These calculated values have been blurred a little, so none is exact

Task: estimate the approximate HSE06 result for the Ga monovacancy and one F atom in an interstitial position side by side in hexagonal GaN (remark: v_Ga–F_i(0) can rearrange into a lower defect; v_Ga–F_i can rearrange into a lower defect).
Answer: E(+1/0) − E_VBM 1.11 eV